Surrogate-model predictions

4H-SiC, Ba on C's site next to interstitial C / ML-predicted HSE06 / binding energy in the neutral charge state: 2.82 eV
wurtzite AlN, one As atom in place of a host Al atom as a nearest neighbour of one Ca atom in place of a host Al atom / ML-predicted HSE06 / complex binding energy, As_Al(+2) + Ca_Al(0) → As_Al–Ca_Al(+2): 0.49 eV
monoclinic HfO2, Be_Hf-Sc_Hf pair / ML-estimated HSE06 (remark: shallow levels aren't counted) / +1/0 thermodynamic level (from VBM): 0.64 eV
β-Ga2O3, chromium atom at an interstitial site next to interstitial oxygen / surrogate HSE06 (remark: shallow levels aren't counted) / +1/0 level relative to the VBM: 2.77 eV
α-quartz SiO2, Na atom at an interstitial site beside Be substituting for Si / ML-HSE06 / binding energy for all-neutral constituents: 7.16 eV
HfZrO4 (Pc), migration of interstitial Ar, ordered ferroelectric, charge 0 / ML-predicted HSE06 / long-range migration barrier: 1.56 eV
zinc-blende AlAs, Na at a site normally held by Al with a single Be atom replacing Al as its nearest neighbour / ML-HSE06 / energy released by the reaction Be_Al(-1) + Na_Al(-2) → Be_Al–Na_Al(-3): -0.62 eV
Si (Fd-3m), Sn_Si–V_Si pair in charge state -2, diamond-cubic / ML-r2SCAN / migration barrier: 1.57 eV
zinc-blende InP (F-43m), complex of Zr replacing an In atom and an In vacancy / ML-estimated HSE06 / binding energy for Zr_In(+1) + v_In(-1) → Zr_In–v_In(0): 0.51 eV
α-Al2O3, Nb on Al's site next to Zr on Al's site / ML-estimated HSE06 (remark: shallow levels aren't counted) / CBM-referenced depth of ε(+3/+2): 4.87 eV
cubic BAs (F-43m), single In atom replacing B directly beside Si substituting for B / ML-predicted HSE06 / binding energy (attraction positive) for In_B(0) + Si_B(+1) → In_B–Si_B(+1): -0.1 eV
hafnon, HfSiO4, Sb on Hf's site next to Sn on Hf's site / surrogate HSE06 / energy released by the reaction Sb_Hf(-1) + Sn_Hf(0) → Sb_Hf–Sn_Hf(-1): 0.12 eV
Si3N4, interstitial P, q = +3, β-phase / estimated r2SCAN / rate-limiting migration barrier: 0.85 eV
wurtzite GaN, Fe on the Ga sublattice with a single Cu interstitial as its nearest neighbour / ML-HSE06 (remark: shallow levels aren't counted) / transition level above valence band (+1/0): 1.88 eV
zinc-blende GaAs (F-43m), C on As's site next to Ca on Ga's site / surrogate HSE06 / binding energy of the neutral pair: -0.04 eV
monoclinic ZrO2, complex of F on the O site and a Na_i interstitial / ML-HSE06 (remark: shallow levels aren't counted) / transition level above valence band (+2/0): 4.81 eV
α-quartz GeO2 (P3121), complex of interstitial F and Cl on the O sublattice at nearest-neighbour separation / surrogate HSE06 / binding energy (positive if they attract) (Cl_O(+1) + F_i(0) → Cl_O–F_i(+1)): 0.54 eV
crystalline InGaZnO4, with Ga and Zn ordered in rows, complex of Mg substituting for Ga and an O interstitial / ML-predicted HSE06 (remark: shallow levels aren't counted) / transition level above valence band (+1/0): 0.39 eV
SnO2, +2 state of Ti on interstitial sites, rutile / estimated r2SCAN / kinetic barrier to long-range diffusion: 1.05 eV
Si2N2O (Cmc21), first-neighbour pair formed by a single Y atom replacing Si and O substituting for N / ML-predicted HSE06 (remark: shallow levels aren't counted) / +1/0 level relative to the VBM: 0.51 eV
germanium, Co atom at an interstitial site beside S substituting for Ge / ML-HSE06 / binding energy (positive if they attract) (S_Ge(0) + Co_i(+1) → S_Ge–Co_i(+1)): 0.74 eV
La2O3 (P-3m1), migration of interstitial Br, hexagonal, charge +3 / ML-estimated r2SCAN / migration energy: 1.45 eV
rutile TiO2, Se in interstitial configuration, q = 0 / ML-estimated r2SCAN / migration barrier: 0.98 eV
wurtzite ZnO, La_Zn-Li_i complex / ML-HSE06 / neutral-state association energy: -0.37 eV